These calculated values have been blurred a little, so none is exact

When a lutetium atom occupying a hafnium site next to an oxygen vacancy in monoclinic HfO2 (P21/c) is calculated with approximate HSE06, the equilibrium binding energy at the conduction band's bottom is -0.18 eV.

We ran approximate HSE06 on a nearest-neighbor pair of N at an O site and substitutional F on the O sublattice in cubic Sc2O3 (Ia-3) and found that its energy of the 0/-1 transition below the conduction band bottom is 0 eV.